Approximate values from a learned model (not calculations).

When triclinic Sr32Ca7MgS40 (space group P-1) is calculated with ML-r²SCAN, quasi-harmonic to first order, the direction-averaged linear expansion coefficient αL(300 K) computed with the r2SCAN functional is 13.6 ppm/°C. We ran ML-r²SCAN, quasi-harmonic to first order on monoclinic Mg2TaN3 (space group Cc) and found that its direction-averaged linear expansion coefficient αL(300 K) computed with the r2SCAN functional is 7.9 ppm/°C. When rhombohedral TaBS (space group R-3m) is calculated with ML-r²SCAN+rVV10, quasi-harmonic to first order, the direction-averaged linear expansion coefficient αL(300 K) computed with the r2SCAN functional is 6.6 ppm/°C. When tetragonal PbC4O4 (space group I4_1/amd) is calculated with ML-r²SCAN, quasi-harmonic to first order, the direction-averaged linear expansion coefficient αL(300 K) computed with the r2SCAN functional is 14.4 ppm/°C. When rhombohedral Cu6Zn3As4S12 (space group R3) is calculated with ML-r²SCAN+rVV10, quasi-harmonic to first order, the direction-averaged linear expansion coefficient αL(300 K) computed with the r2SCAN functional is 9.7 ppm/°C. When tetragonal Al2Ge6Bi8O27 (space group P4/nbm) is calculated with ML-r2SCAN meta-GGA, the orientation-averaged linear expansion coefficient α(300 K) is 6.8 ppm/°C. We ran ML-r²SCAN, quasi-harmonic to first order on BeNiP (space group Pnma) and found that its direction-averaged linear expansion coefficient αL(300 K) computed with the r2SCAN functional is 12.4 ppm/°C. We ran ML-r²SCAN+rVV10 on In7GaTe6As12 (space group F-43m) and found that its orientation-averaged linear expansion coefficient α(300 K) is 6.6 ppm/°C. When rhombohedral MgTiO3 (space group R3c) is calculated with ML-r2SCAN meta-GGA, the orientation-averaged linear expansion coefficient α(300 K) is 7.9 ppm/°C. When monoclinic Ba10Mg5Ag2Sn4Sb16 (space group C2/m) is calculated with ML-r²SCAN+rVV10, quasi-harmonic to first order, the direction-averaged linear expansion coefficient αL(300 K) computed with the r2SCAN functional is 13.8 ppm/°C. We ran ML-r²SCAN+rVV10 on monoclinic CaAuSn (space group Cm) and found that its orientation-averaged linear expansion coefficient α(300 K) is 15.2 ppm/°C. When orthorhombic Mn5V3Ga2Si4 (space group Cmcm) is calculated with ML-r²SCAN, quasi-harmonic to first order, the direction-averaged linear expansion coefficient αL(300 K) computed with the r2SCAN functional is 12.4 ppm/°C. We ran ML-r2SCAN meta-GGA on trigonal Ge3C3Sb2 (space group P3) and found that its orientation-averaged linear expansion coefficient α(300 K) is 6.5 ppm/°C. We ran ML-r²SCAN, quasi-harmonic to first order on orthorhombic BaGeO2S (space group Cmcm) and found that its direction-averaged linear expansion coefficient αL(300 K) computed with the r2SCAN functional is 12.7 ppm/°C. When trigonal SnPd7Au12 (space group P-3) is calculated with ML-r2SCAN meta-GGA, the orientation-averaged linear expansion coefficient α(300 K) is 15.0 ppm/°C. When tetragonal Ca2YInCu (space group P4/nmm) is calculated with ML-r²SCAN, quasi-harmonic to first order, the direction-averaged linear expansion coefficient αL(300 K) computed with the r2SCAN functional is 16.1 ppm/°C. When tetragonal KAg4Ca4P4O16F (space group I-4) is calculated with ML-r²SCAN, quasi-harmonic to first order, the direction-averaged linear expansion coefficient αL(300 K) computed with the r2SCAN functional is 13.7 ppm/°C. We ran ML-r2SCAN meta-GGA on Y9In3Co2 (space group P-3m1) and found that its orientation-averaged linear expansion coefficient α(300 K) is 11.0 ppm/°C. When AsSbO4 (space group C2/c) is calculated with ML-r²SCAN, quasi-harmonic to first order, the direction-averaged linear expansion coefficient αL(300 K) computed with the r2SCAN functional is 15.2 ppm/°C. When tetragonal TiAl3 (space group I4/mmm) is calculated with ML-r2SCAN meta-GGA, the orientation-averaged linear expansion coefficient α(300 K) is 10.0 ppm/°C. When rhombohedral Y3Se4 (space group R3m) is calculated with ML-r²SCAN, quasi-harmonic to first order, the direction-averaged linear expansion coefficient αL(300 K) computed with the r2SCAN functional is 13.3 ppm/°C. When monoclinic Ce2Te4O11 (space group C2/c) is calculated with ML-r²SCAN+U, the orientation-averaged linear expansion coefficient α(300 K) is 10.9 ppm/°C. We ran ML-r²SCAN, quasi-harmonic to first order on tetragonal ScCu2Ga2 (space group P4/nmm) and found that its direction-averaged linear expansion coefficient αL(300 K) computed with the r2SCAN functional is 15.2 ppm/°C. We ran ML-r²SCAN, quasi-harmonic to first order on monoclinic La6GeAs3P2 (space group C2/m) and found that its direction-averaged linear expansion coefficient αL(300 K) computed with the r2SCAN functional is 9.9 ppm/°C.